Surrogate-model predictions

monoclinic HfO2, substitutional As impurity at the Hf site next to a Hf-site vacancy (AsHf–VHf) | ML-hybrid DFT (HSE06) (remark: shallow levels aren't counted) | transition level above valence band (+1/0) 1.51 eV
wurtzite AlN, substitutional O impurity at the N site next to interstitial O (O_N–O_i) | ML-estimated hybrid DFT (HSE06) | binding energy (positive if they attract) (O_N(+1) + O_i(-2) → O_N–O_i(-1)) 2.62 eV